Learned estimates of DFT results for materials that may not exist (not first-principles results)

We ran ML-r2SCAN on a (110) slab of tetragonal HfZrCu<sub>2</sub>Si<sub>4</sub> in P4mm and found that its r²SCAN ΔE<sub>ads</sub>(F) is -2.23 eV.

When melt-quenched amorphous MgO–SiO<sub>2</sub>–Ta<sub>2</sub>O<sub>5</sub> (55 mol% MgO, 39.2 mol% SiO<sub>2</sub>, 5.8 mol% Ta<sub>2</sub>O<sub>5</sub>) is calculated with an ML model of a learned potential, the mass density (ρ) is 3.52 g cm⁻³.

We ran ML-r2SCAN+rVV10 on a pair of Au_Cs and Cs_Au antisite defects in tetragonal Cs<sub>2</sub>AuCl in P4/mmm (charge: 0) and found that its energy required to interchange two atoms on nearby lattice sites is 2.17 eV.

When the (110) surface of Pt2Ge in I4/mmm is calculated with ML-r2SCAN, the r²SCAN ΔE<sub>ads</sub>(H) is -0.42 eV.

We ran ML-r2SCAN+rVV10 on zinc selenide (100) deposited on hafnium oxide (010) (Pbca), lattice match 2 (remark: this method failed a lab check) and found that its work of separation (WoS) is 1.04 J/m2.

When the (001) surface of HgSn3SbP in P21/m is calculated with ML-r2SCAN+rVV10, the electron work function is 4.25 eV.

When trigonal La<sub>3</sub>PuIBr<sub>3</sub>O<sub>4</sub> in P-3 is calculated with ML-r2SCAN, the electron effective mass is 13.8 mₑ.

When two-layer PtTeSe is calculated with ML-r2SCAN+rVV10 (remark: this method failed a lab check), the reversible work of separation per unit interface area is 0.387 J/m2.

When the iron (100)/1L antimony telluride contact is calculated with ML-r2SCAN+rVV10, the unrelaxed W<sub>sep</sub> is 2.72 J/m2.

When orthorhombic V<sub>3</sub>O<sub>2</sub>F<sub>5</sub> in Immm is calculated with ML-r2SCAN+U and HSE06, the static ε<sub>r</sub> is 7.4.

We ran ML-r2SCAN+rVV10 on thulium oxide (110) deposited on yttrium scandate (001) (remark: this method failed a lab check) and found that its work of separation (WoS) is 1.98 J/m2.

We ran ML-PBEsol on monoclinic K<sub>3</sub>Sb<sub>7</sub>Zr<sub>3</sub>S<sub>15</sub> in Cm and found that its shear modulus μ is 12.4 GPa.